All results below come from a machine-learned surrogate that estimates what the named method would give; none is a calculation or measurement. Some random noise has been added.

The pairing energy (neutral pair from neutral constituents, positive if bound) that ML-estimated DFT-HSE06 assigns to the (Ba$_\text{Ge}$ + Co$_\text{Ge}$) complex in diamond-cubic Ge (#227) is 1.73 eV.
For the association energy (neutral pair from neutral constituents, energy cost of separating the pair) of Ga on a lattice site adjacent to Sn on a lattice site in silicon (Si), ML-estimated DFT-HSE06 yields 0.4 eV.
Result for the Ag(i)-C(Ge) complex in diamond-cubic Ge, ML-estimated DFT-HSE06 level, binding energy (positive if they attract) (between neutral defects): 0.10 eV.
What does ML-estimated DFT-HSE06 give for the binding energy of the complex for neutral pair from neutral constituents (positive = bound) of Sb on Ge's site next to Ta on Ge's site in zinc-blende SiGe (F-43m, an ordered alloy)? 0.5 eV.
The ML-estimated DFT-HSE06 data give the binding energy (positive if they attract) (between neutral defects) for a pair made of silver in an interstitial position and a vanadium substitutional on silicon in zinc-blende Si0.5Ge0.5 (No. 216, alloy in an ordered configuration) as 2.11 eV.
For the W$_{Ge}$-Co$_{Ge}$ associate in Ge, the binding energy E$_b$ for neutral pair from neutral constituents (positive = bound) at the ML-estimated DFT-HSE06 level of theory is about 1.2 eV.
The entry for a nitrogen–bismuth defect pair (N_Si–Bi_Si) in elemental silicon (Si) records the ML-estimated DFT-HSE06 binding energy (positive if they attract) (between neutral defects) as 1.9 eV.
The value we adopt for the ML-estimated DFT-HSE06 pair binding energy (energy cost of separating the pair) for neutral defects of a substitutional nickel impurity neighboring a substitutional phosphorus impurity in germanium is about 1.75 eV.
Property: binding energy (neutral pair from neutral constituents, isolated defects minus complex); system: Ni_i-Mg_Si in zinc blende SiGe (ordered mixed crystal); ML-estimated DFT-HSE06 value: 1.58 eV.
Within the ML-estimated DFT-HSE06 approximation, the pairing energy for neutral pair from neutral constituents (> 0 is attractive) for a Ba substitutional complexed with the vanadium interstitial in α-germanium takes the value about 2.2 eV.
The ML-estimated DFT-HSE06 prediction for the pairing energy (energy cost of separating the pair) for neutral defects of Au on Si's site next to Pd on Si's site in diamond cubic Si (Fd-3m) is about 0.8 eV.
Within the ML-estimated DFT-HSE06 approximation, the E_bind (positive if bound) for neutral defects for the complex formed by a Mn interstitial defect and Al on a lattice site in α-Ge takes the value about 1.9 eV.
We report the ML-estimated DFT-HSE06 pair binding energy for neutral pair from neutral constituents (positive = bound) for Be on Si's site next to H on Ge's site in zinc-blende SiGe (F-43m, an ordered alloy) as 1.4 eV.
The ML-estimated DFT-HSE06 data give the binding energy (positive if they attract) (between neutral defects) for As on Si's site next to Mo on Si's site in diamond cubic Si (Fd-3m) as about 1.7 eV.
